# Approximate values from a learned model

We ran an ML model of the study of a defect (r2SCAN+rVV10, against HSE06's band edges) on a Pb_Se center in Ge2SeS (space group Pmc21, no. 26) (remark: further charges may be stable) and found that its defect formation energy at mid-gap under the most favorable growth conditions is 2.26 eV.
We ran ML-r2SCAN+rVV10 with HSE06 band edges on a Mn_Cs center in CsLiMnSe2 (space group I-4m2, no. 119) (under the most favorable growth conditions for the defect) (remark: further charges may be stable) and found that its ΔH_f (E_F = E_VBM + E_g/2) is 1.64 eV.
We ran ML-r2SCAN with HSE06 band edges on a Mg_Cu center in HfTiCu2Sn2O10 (space group P1, no. 1) (under the most favorable growth conditions for the defect) (remark: further charges may be stable) and found that its ΔH_f (E_F = E_VBM + E_g/2) is 0.70 eV.
We ran ML-r2SCAN with HSE06 band edges on a Cl_O center in MgO (space group P63mc, no. 186) (under the most favorable growth conditions for the defect) (remark: further charges may be stable) and found that its ΔH_f (E_F = E_VBM + E_g/2) is -0.37 eV.
When a Hf_In center in InF3 (space group R-3c, no. 167) (under the most favorable growth conditions for the defect) is calculated with ML-r2SCAN with HSE06 band edges (remark: further charges may be stable), the ΔH_f (E_F = E_VBM + E_g/2) is -2.24 eV.
When a Mg_Ga center in Y3Ga5O12 (space group Ia-3d, no. 230) is calculated with an ML model of the study of a defect (r2SCAN, against HSE06's band edges) (remark: further charges may be stable), the defect formation energy at mid-gap under the most favorable growth conditions is 0.13 eV.
When an O_P center in CdSnAsP (space group I212121, no. 24) (under the most favorable growth conditions for the defect) is calculated with ML-r2SCAN+rVV10 with HSE06 band edges (remark: further charges may be stable), the ΔH_f (E_F = E_VBM + E_g/2) is 1.71 eV.
When Cu on Y's site in YGeS3 (space group P21/c) (in the growth that favours it most) is calculated with ML-r2SCAN+rVV10 with HSE06 band edges (remark: further charges may be stable), the ΔH_f (E_F = E_VBM + E_g/2) is 1.21 eV.
When a W_Cl center in UO2(ClO4)2 (space group P-1, no. 2) is calculated with an ML model of the study of a defect (r2SCAN, against HSE06's band edges) (remark: further charges may be stable), the defect formation energy at mid-gap under the most favorable growth conditions is 2.21 eV.
We ran ML-r2SCAN+rVV10 with HSE06 band edges on an As_Se center in Ag2CdGeTe3Se (space group Cm, no. 8) (under the most favorable growth conditions for the defect) (remark: further charges may be stable) and found that its ΔH_f (E_F = E_VBM + E_g/2) is 0.76 eV.
When Mg vacancy in BaMg2As2 (space group P-3m1) (in the growth that favours it most) is calculated with ML-r2SCAN+rVV10 with HSE06 band edges (remark: further charges may be stable), the ΔH_f (E_F = E_VBM + E_g/2) is 1.63 eV.
We ran ML-r2SCAN+rVV10 with HSE06 band edges on a S_Ge center in Zn2GeS2 (space group Imm2, no. 44) (under the most favorable growth conditions for the defect) (remark: further charges may be stable) and found that its ΔH_f (E_F = E_VBM + E_g/2) is 2.15 eV.
When a H_i center in Ag2PSe3 (space group P212121, no. 19) (under the most favorable growth conditions for the defect) is calculated with ML-r2SCAN with HSE06 band edges (remark: further charges may be stable), the ΔH_f (E_F = E_VBM + E_g/2) is 1.49 eV.
We ran an ML model of the study of a defect (r2SCAN+rVV10, against HSE06's band edges) on a H_i center in BeTiN2 (space group I-42d, no. 122) (remark: further charges may be stable) and found that its defect formation energy at mid-gap under the most favorable growth conditions is 0.83 eV.
We ran ML-r2SCAN with HSE06 band edges on a H_i center in Ba3Sc4O9 (space group R-3m, no. 166) (under the most favorable growth conditions for the defect) (remark: further charges may be stable) and found that its ΔH_f (E_F = E_VBM + E_g/2) is 0.93 eV.
We ran ML-r2SCAN with HSE06 band edges on a Cl_O center in Ga4SiO8 (space group C2/m, no. 12) (under the most favorable growth conditions for the defect) (remark: further charges may be stable) and found that its ΔH_f (E_F = E_VBM + E_g/2) is 1.00 eV.